Machine-learning estimates, not calculations

* tetragonal SrTiN2(001)/cubic ZrOS(100) interface: estimated r²SCAN+rVV10 work of separation 2.07 J/m²
* orthorhombic YGe3(010)/cubic AlP(110) interface: estimated r²SCAN+rVV10 (remark: this method failed a lab check: work of separation) work of separation 1.58 J/m²
* GeO2(110) (rutile type) covered by Pb(001): estimated r²SCAN+rVV10 (remark: this method failed a lab check: a work of adhesion's change between two substrates) work of separation 0.69 J/m²
* L12 VIr3(111)/cubic Ca(111) interface: estimated r²SCAN+rVV10 work of separation 2.96 J/m²